Throughout this document, values are a machine-learned model's estimates of what the named functional would produce, not calculations or measurements. Some random noise has been added.

The predicted pair stabilization energy (energy saved by combining two neutral defects into a neutral complex) for the first-neighbour pair formed by the Si-on-Ca substitution and Ba substituting for Ca in CaF2, using ML-predicted HSE06, is 1.9 eV.
For a system consisting of a defect pair in fluorite CeO2 with a single O vacancy next to the Pd-on-Ce substitution, the ML-predicted HSE06 defect binding energy (pair and separate parts all uncharged, positive means bound) is about 0.67 eV.
ML-predicted HSE06 puts the pair binding strength (energy by which the neutral pair lies below its separate neutral constituents) for an interstitial Mo atom next to substitutional Li on the Hf site in monoclinic HfO2 at 8.3 eV.
When a pair of adjacent defects in bulk 2H-WS2 comprising a single Co interstitial and Sb substituting for W is treated with ML-predicted HSE06, the pairing energy (isolated neutral defects minus neutral pair, positive if bound) is 1.1 eV.
In this work, the pair binding energy (energy of the isolated neutral defects minus that of the neutral pair) for the W interstitial and the Mg_Hf substitutional defect in adjacent positions in the polar orthorhombic HfO2 lattice at the ML-predicted HSE06 level is 6.7 eV.
The ML-predicted HSE06 number for the complex binding energy (sum of the two neutral formation energies minus that of the neutral pair) of the Ta interstitial trapped at an empty N lattice site in BN (P63/mmc) is 3.4 eV.
Here the neutral-state binding energy for a defect pair in zircon, ZrSiO4 with interstitial N next to the Co-on-Si substitution is given by ML-predicted HSE06 as about 2.56 eV.
Note on the Hf interstitial and substitutional Na on the Mo site side by side in MoS2 (P63/mmc) (remark: all defects neutral): pair binding energy with ML-predicted HSE06 is 5.2 eV.
The table lists the ML-predicted HSE06 binding energy (neutral pair relative to its separate neutral parts, positive if bound) for the Te-on-As substitution directly beside substitutional P on the As site in AlAs (F-43m) as about 0.4 eV.
Next is LaAlO3 containing one Cr atom in place of a host La atom and a single vanadium atom replacing La as nearest neighbours, where ML-predicted HSE06 puts the complex binding energy (sum of the two neutral formation energies minus that of the neutral pair) at 2.11 eV.
The neutral-pair binding energy obtained with ML-predicted HSE06 for Al at an interstitial site and the F interstitial in adjacent positions in the bulk 2H-WS2 lattice is about 2.42 eV.
Modelling a single H interstitial and O occupying one C site side by side in SiC (F-43m) with ML-predicted HSE06, one finds that the binding energy (cost of moving the two defects far apart, all species neutral) is 2.4 eV.
Turning to Cd on the W sublattice and one Pd atom in an interstitial position on neighbouring sites in bulk 2H-WSe2, the ML-predicted HSE06 pairing energy (isolated neutral defects minus neutral pair, positive if bound) amounts to about 1.4 eV.
Here the binding energy (energy released when two neutral defects form a neutral pair) for the nearest-neighbour configuration of one F atom in place of a host S atom and a single H atom replacing S in WS2 (P63/mmc) is given by ML-predicted HSE06 as 0.79 eV.
